Properties predicted by machine learning.

ML-r²SCAN+rVV10 with HSE06 band edges predicts that a native Bi interstitial in LaBi$_3$Te$_6$ (P2$_1$/m, #11) (remark: further charges may be stable) has a transition level above valence band (+1/0) of 1.06 eV.